Surrogate-model predictions

estimated r²SCAN+rVV10 predicts that Pm-3m TmMg(110) on F-43m ZnTe(110) (remark: this method failed a lab check: work of separation) has a work of separation of 1.64 J m-2.
estimated r²SCAN+rVV10 gives I4/mmm Y2BiO2(101) on F-43m GaP(111)B (remark: this method failed a lab check: work of separation) a work of separation of 1.63 J m-2.
estimated r²SCAN+rVV10 gives orthorhombic CsPbBr₃(010) on top of cubic Ge(110) a work of separation of 0.59 J m-2.
estimated r²SCAN+rVV10 gives tetragonal Zr₃GeO₈(103) on top of tetragonal Ba₄Sb₂O(101) a work of separation of 1.87 J m-2.
estimated r²SCAN+rVV10 gives orthorhombic ZrPtGe(101) on top of tetragonal BiOBr(001) (remark: this method failed a lab check: work of separation) a work of separation of 0.63 J m-2.
estimated r²SCAN+rVV10 gives cubic FeRh(110) on top of orthorhombic ZrO₂(110) (remark: this method failed a lab check: work of separation) a work of separation of 1.84 J m-2.
estimated r²SCAN+rVV10 predicts that cubic Ta(110) on top of cubic BaZrO₃(100) (remark: this method failed a lab check: work of separation) has a work of separation of 1.9 J m-2.
estimated r²SCAN+rVV10 gives Fm-3m Au(111) on Fm-3m Na2O(111) (remark: this method failed a lab check: work of separation) a work of separation of 0.68 J m-2.
estimated r²SCAN+rVV10 predicts that P63/mcm Hf5Si3(0001) on R-3m YOF(01-12) (remark: this method failed a lab check: work of separation) has a work of separation of 1.62 J m-2.
estimated r²SCAN+rVV10 predicts that hexagonal Ru(0001) on top of hexagonal MoP(101̄0) has a work of separation of 4.41 J m-2.
estimated r²SCAN+rVV10 predicts that P21/m MoTe2(001) on P-31m Ta2N(11-2-1) has a work of separation of 1.3 J m-2.
estimated r²SCAN+rVV10 gives P63/mmc Mg(0001) on Pnma ThS2(001) (remark: this method failed a lab check: work of separation) a work of separation of 0.84 J m-2.
estimated r²SCAN+rVV10 predicts that W(111) [Pm3̄n] on top of monoclinic Ir₄Si₅(001) has a work of separation of 5.75 J m-2.
estimated r²SCAN+rVV10 gives NiAl(110) on top of IrSi(011) (MnP type) (remark: this method has passed no lab check, and failed one on pairs that react) a work of separation of 2.92 J m-2.
estimated r²SCAN+rVV10 gives tetragonal NbP(001) on top of tetragonal MgGeAs₂(110) (remark: this method failed a lab check: work of separation) a work of separation of 2.68 J m-2.
estimated r²SCAN+rVV10 gives monoclinic TiS₃(101̄) on top of tetragonal ZnF₂(100) a work of separation of 0.45 J m-2.
estimated r²SCAN+rVV10 predicts that cubic CdTe(110) on top of cubic SrTiO₃(100) has a work of separation of 0.41 J m-2.
estimated r²SCAN+rVV10 gives cubic NaBr(100) on top of trigonal BaMg₂Sb₂(0001) a work of separation of 0.43 J m-2.
estimated r²SCAN+rVV10 predicts that cubic MgPd(100) on top of cubic ZnAl₂O₄(110) (remark: this method failed a lab check: work of separation) has a work of separation of 1.62 J m-2.
estimated r²SCAN+rVV10 gives Au(001) on KBr(110) (rock salt structure) (remark: this method failed a lab check: a work of adhesion's change between two substrates) a work of separation of 0.49 J m-2.
estimated r²SCAN+rVV10 gives hexagonal LaZn₅(0001) on top of cubic Ag(111) a work of separation of 2.25 J m-2.
estimated r²SCAN+rVV10 predicts that CuAu(101) on top of WO₃(010) (monoclinic tungsten trioxide type) (remark: this method failed a lab check: a work of adhesion's change between two substrates) has a work of separation of 0.47 J m-2.
estimated r²SCAN+rVV10 gives orthorhombic SrV₂O₆(100) on top of tetragonal ZrO₂(101) a work of separation of 0.77 J m-2.
estimated r²SCAN+rVV10 gives trigonal MgBr₂(0001) on top of trigonal MgO₂H₂(0001) a work of separation of 0.21 J m-2.